Estimated by a model fitted to DFT

We ran surrogate hybrid DFT (HSE06) on the complex formed by phosphorus replacing hafnium and the potassium interstitial (P_Hf–K_i) in monoclinic HfO2 (space group P2_1/c, monoclinic) (remark: shallow levels aren't counted) and found that its charge-state transition level (2−/0) referenced to the VBM is 4.66 eV.

We ran surrogate DFT (r2SCAN) on Au migration by the vacancy mechanism in TaN (space group P-6m2) (WC-type, on N's site, paired with a vacancy of N) and found that its migration barrier is 4.44 eV.

We ran ML-hybrid DFT (HSE06) on the complex formed by tin replacing germanium and the iron interstitial (Sn_Ge–Fe_i) in alpha-quartz GeO2 and found that its binding energy Eb (energy released on pairing) for (Sn_Ge–Fe_i)^• from Sn_Ge^× + Fe_i^• is 0.07 eV.

We ran ML-predicted hybrid DFT (HSE06) on the complex formed by the oxygen interstitial and the vanadium interstitial in Ge (remark: shallow levels aren't counted) and found that its charge-state transition level (+/2+) referenced to the VBM is 0.11 eV.

We ran surrogate hybrid DFT (HSE06) on the complex formed by aluminum replacing silicon and the nickel interstitial (Al_Si–Ni_i) in 4H-SiC (remark: shallow levels aren't counted) and found that its charge-state transition level (−/0) referenced to the VBM is 1.7 eV.

When the complex formed by arsenic replacing copper and antimony replacing copper (AsCu–SbCu) in Cu2O (space group Pn-3m, cubic) is calculated with surrogate hybrid DFT (HSE06), the binding energy Eb (energy released on pairing) for Fermi level at the valence band maximum is -1.24 eV.

When Be on Si's site next to Mg on Si's site in Si2N2O (space group Cmc21) is calculated with ML-hybrid DFT (HSE06) (remark: shallow levels aren't counted), the charge-state transition level (3−/2−) referenced to the VBM is 2.82 eV.

We ran ML-estimated hybrid DFT (HSE06) on the complex formed by carbon replacing oxygen and phosphorus replacing aluminum (CO–PAl) in theta-Al2O3 (space group C2/m, monoclinic) (remark: shallow levels aren't counted) and found that its charge-state transition level (4+/5+) referenced to the VBM is 0.66 eV.

When the complex formed by hafnium replacing aluminum and tungsten replacing aluminum (HfAl–WAl) in AlN is calculated with ML-hybrid DFT (HSE06) (remark: shallow levels aren't counted), the charge-state transition level (2+/3+) referenced to the VBM is 1.83 eV.

We ran surrogate hybrid DFT (HSE06) on the complex formed by aluminum replacing zirconium and the chlorine interstitial (Al_Zr–Cl_i) in m-ZrO2 (remark: shallow levels aren't counted) and found that its charge-state transition level (+/2+) referenced to the VBM is 0.67 eV.

We ran ML-predicted hybrid DFT (HSE06) on In on Si's site next to interstitial vanadium (V, which isn't a vacancy) in diamond cubic Si (space group Fd-3m) and found that its binding energy Eb (energy released on pairing) for (In_Si–vanadium_i)^• from In_Si′ + vanadium_i^•• is 1.12 eV.

We ran ML-predicted hybrid DFT (HSE06) on As on N's site next to Nb on Ga's site in wurtzite GaN (space group P63mc) and found that its binding energy Eb (energy released on pairing) for (As_N–Nb_Ga)^•• from As_N^× + Nb_Ga^•• is 0.25 eV.

We ran estimated hybrid DFT (HSE06) on the complex formed by a substitutional aluminum atom and a substitutional yttrium atom (AlC–YC) in C (space group Fd-3m, cubic) (remark: shallow levels aren't counted) and found that its charge-state transition level (0/+) under the CBM is 4.15 eV.

When the complex formed by beryllium replacing hafnium and cadmium replacing zirconium (BeHf–CdZr) in HfZrO4 (space group Pc, monoclinic) (alloy in an ordered configuration) is calculated with estimated hybrid DFT (HSE06), the binding energy Eb (energy released on pairing) for Fermi level at the host's own trapped hole's level is 1.16 eV.

We ran ML-estimated hybrid DFT (HSE06) on the complex formed by carbon replacing oxygen and a missing silicon atom (CO–VSi) in low quartz (SiO2) (remark: shallow levels aren't counted) and found that its charge-state transition level (−/0) referenced to the VBM is 4.58 eV.

When the complex formed by sodium replacing silicon and tantalum replacing silicon (NaSi–TaSi) in beta-Si3N4 is calculated with estimated hybrid DFT (HSE06), the binding energy Eb (energy released on pairing) for neutral defects is 4.16 eV.